Approximate values from a learned model for possibly hypothetical materials (not calculations)

Crystal; Theory; Result
P-3m1 BaMg2P2(0001) on I41/amd HfSiO4(101); ML-r2SCAN+rVV10 with HSE06 band edges; band offset VBM(BaMg2P2) − VBM(HfSiO4) 3.7 eV
orthorhombic TlI(001) grown on TiO2(112) (I41/amd), coincidence cell 3; ML-r2SCAN+rVV10 with HSE06 band edges; band offset VBM(TlI) − VBM(TiO2) 2.5 eV
R-3m KLaTe2(10-11) on R-3c LaAlO3(0001); ML-r2SCAN+rVV10 with HSE06 band edges; band offset VBM(KLaTe2) − VBM(LaAlO3) 2.7 eV
R-3m NaLuS2(0001) on F-43m SiC(110); ML-r2SCAN+rVV10 with HSE06 band edges; band offset VBM(NaLuS2) − VBM(SiC) 1.3 eV
trigonal La2O2S(01-11) grown on PbFCl-type LaSF(001); ML-r2SCAN+rVV10 with HSE06 band edges; band offset VBM(La2O2S) − VBM(LaSF) -0.2 eV
P63/mmc MoS2(0001) on Pm-3m RbCaF3(110); ML-r2SCAN+rVV10 with HSE06 band edges; band offset VBM(MoS2) − VBM(RbCaF3) 3.9 eV
trigonal SrMg2Sb2(0001) grown on orthorhombic MgB4(001); ML-r2SCAN+rVV10 with HSE06 band edges; band offset VBM(SrMg2Sb2) − VBM(MgB4) -0.7 eV
rock-salt KI(110) grown on tetragonal HfO2(100); ML-r2SCAN+rVV10 with HSE06 band edges; band offset VBM(KI) − VBM(HfO2) 1.2 eV
Fm-3m PbS(110) on P4/mbm RbAlF4(001); ML-r2SCAN+rVV10 with HSE06 band edges; band offset VBM(PbS) − VBM(RbAlF4) 3.9 eV
cubic ZnSe(110) grown on orthorhombic Sr3P4(110); ML-r2SCAN+rVV10 with HSE06 band edges; band offset VBM(ZnSe) − VBM(Sr3P4) -1.0 eV
orthorhombic FeP2(101) grown on tetragonal Ga2AsP(001) [zincblende (100)]; ML-r2SCAN+rVV10 with HSE06 band edges; band offset VBM(FeP2) − VBM(Ga2AsP) -0.2 eV
tetragonal LaOF(101) grown on orthorhombic GeAsSe(001); ML-r2SCAN+rVV10 with HSE06 band edges; band offset VBM(LaOF) − VBM(GeAsSe) -0.7 eV